Surrogate-model predictions

Q: What does ML-predicted r2SCAN+rVV10 give for rhombohedral IrF3(01-12) with a cubic BN(110) overlayer?
A: The work of separation is 1.5 J/m².

Task: estimate the ML-predicted r2SCAN+rVV10 result for P63/mmc Ru(0001) on I-42m Ag2BaGeS4(110) (remark: this method failed a lab check: work of separation).
Answer: work of separation 1.8 J/m²

Task: estimate the ML-predicted r2SCAN+rVV10 result for orthorhombic ScAlN2(010) [wurtzite (10-10)] with a cubic PbS(110) overlayer.
Answer: work of separation 1.4 J/m²

Task: estimate the ML-predicted r2SCAN+rVV10 result for the Sr(001)/LaPO4(001) interface (remark: this method failed a lab check: a work of adhesion's change between two substrates).
Answer: work of separation 0.9 J/m²